Predictions of a model fitted to DFT for real and hypothetical materials:

Compound; Space group; Method; Hole mass (in the ab plane) [m_e]
CsLuW2O8; P-3; ML-r2SCAN meta-GGA; 6.4
CsMoS2O8; P-3; ML-r²SCAN+U; 12.6
Zn2Si9Ge3Pb16O42; I41md; ML-r²SCAN+U; 2.54
Ga2MgS4; I-4; ML-r²SCAN+rVV10; 1.91
RbSr2Ta3O10; P4/mmm; ML-r2SCAN meta-GGA; 2.20
Cs6Te2O; P-3m1; ML-r²SCAN+rVV10; 6.0
KMoSe2O8; P-3; ML-r²SCAN+U; 9.3
NaLuOBr2; P4/nmm; ML-r²SCAN+rVV10; 2.09
Sn3CoMgO8; R-3m; ML-r²SCAN+U; 7.9
Rb2PtSb2S6; P-3; ML-r²SCAN+rVV10; 1.37
MoSnScO6; P42nm; ML-r²SCAN+U; 6.5
ReCs2Cl5F; I4mm; ML-r²SCAN+rVV10; 5.1
Sc7Rb9S16; P-31m; ML-r2SCAN meta-GGA; 2.08
CaNa3K3Br8; R-3m; ML-r²SCAN+rVV10; 3.3
Zn2CeH7; P41212; ML-r2SCAN meta-GGA; 18.4
SmBiV2O8; I-4m2; ML-r2SCAN meta-GGA; 1.77
SnMgAg2Se4; I-42m; ML-r²SCAN+rVV10; 0.83
W2In2KCl3F6; I4/mmm; ML-r²SCAN+U+rVV10; 2.33
Ag3Na2RbP2; R-3m; ML-r2SCAN meta-GGA; 0.35
Ca8P4OF2; I4/mmm; ML-r²SCAN+rVV10; 0.52
H2MnPbSe4; I-4; ML-r2SCAN meta-GGA; 0.95
LiCsPH; P3m1; ML-r²SCAN+rVV10; 1.02
K2O; R-3m; ML-r²SCAN+rVV10; 7.3
CaCs2P2O6; R-3m; ML-r2SCAN meta-GGA; 2.39